{"compound": "La4CoCd", "space_group": "F-43m", "system": "(110) facet", "method": "ML-DFT-r2SCAN", "E_vac − EF [eV]": 2.8}
{"compound": "Ba2Pa3U5N10", "space_group": "C2/m", "system": "(100) facet", "method": "ML-DFT-r2SCAN", "E_vac − EF [eV]": 2.2}
{"compound": "NdFeSi", "space_group": "P4/nmm", "system": "(101) facet", "method": "ML-DFT-r2SCAN", "E_vac − EF [eV]": 3.3}
{"compound": "TaCr2Ga2N2", "space_group": "P6_3/mmc", "system": "(10-11) facet", "method": "ML-DFT-r2SCAN", "E_vac − EF [eV]": 4.2}
{"compound": "Mn2Al3Cr3Ru6", "space_group": "P4/mmm", "system": "(110) facet", "method": "ML-DFT-r2SCAN", "E_vac − EF [eV]": 4.6}
{"compound": "Pr2ZnBa2", "space_group": "P4/mbm", "system": "(210) surface", "method": "ML-DFT-r2SCAN", "E_vac − EF [eV]": 2.6}
{"compound": "Hf2C", "space_group": "Cmce", "system": "(111) facet", "method": "ML-DFT-r2SCAN", "E_vac − EF [eV]": 3.8}
{"compound": "Nb4Fe4Si7", "space_group": "I4/mmm", "system": "(101) facet", "method": "ML-DFT-r2SCAN", "E_vac − EF [eV]": 4.5}
{"compound": "BaPd2In3", "space_group": "P6/mmm", "system": "(10-12) facet", "method": "ML-DFT-r2SCAN", "E_vac − EF [eV]": 3.5}
{"compound": "HgIn4P5", "space_group": "I-4", "system": "(100) facet", "method": "ML-r²SCAN+rVV10", "E_vac − EF [eV]": 5.0}
{"compound": "Zr2Cu2Au", "space_group": "Cmmm", "system": "(010) facet", "method": "ML-DFT-r2SCAN", "E_vac − EF [eV]": 4.6}
{"compound": "Ba6AlSb2", "space_group": "P-62m", "system": "(10-10) facet", "method": "ML-DFT-r2SCAN", "E_vac − EF [eV]": 2.1}
{"compound": "TiNbS2", "space_group": "Fm-3m", "system": "(110) facet", "method": "ML-DFT-r2SCAN", "E_vac − EF [eV]": 3.7}
{"compound": "La3Cu2Al2", "space_group": "Immm", "system": "(101) facet", "method": "ML-DFT-r2SCAN", "E_vac − EF [eV]": 2.8}
{"compound": "BaSr2Lu3Ir5", "space_group": "P4_2/mmc", "system": "(211) facet", "method": "ML-r²SCAN+rVV10", "E_vac − EF [eV]": 2.8}
{"compound": "Hf2Mo3Ge", "space_group": "P6_3/mmc", "system": "(10-10) facet", "method": "ML-DFT-r2SCAN", "E_vac − EF [eV]": 4.2}
{"compound": "Sc2Pt3", "space_group": "Immm", "system": "(011) facet", "method": "ML-DFT-r2SCAN", "E_vac − EF [eV]": 4.2}
{"compound": "SeWGe", "space_group": "Pnma", "system": "(011) surface", "method": "ML-DFT-r2SCAN", "E_vac − EF [eV]": 4.7}
{"compound": "Hf4Bi5", "space_group": "I4/mmm", "system": "(100) facet", "method": "ML-DFT-r2SCAN", "E_vac − EF [eV]": 4.1}
{"compound": "TiCoNiGe", "space_group": "I-4m2", "system": "(001) facet", "method": "ML-DFT-r2SCAN", "E_vac − EF [eV]": 4.5}
{"compound": "Pt5Pd7", "space_group": "C2/m", "system": "(311) surface", "method": "ML-DFT-r2SCAN", "E_vac − EF [eV]": 5.4}
{"compound": "Hf9Pt11", "space_group": "R-3m", "system": "(10-11) facet", "method": "ML-DFT-r2SCAN", "E_vac − EF [eV]": 4.1}
{"compound": "Sc2Mn3Ir", "space_group": "C2/m", "system": "(20-1) surface", "method": "ML-DFT-r2SCAN", "E_vac − EF [eV]": 3.2}
{"compound": "Ti3In2C2", "space_group": "P-3m1", "system": "(01-11) facet", "method": "ML-DFT-r2SCAN", "E_vac − EF [eV]": 4.0}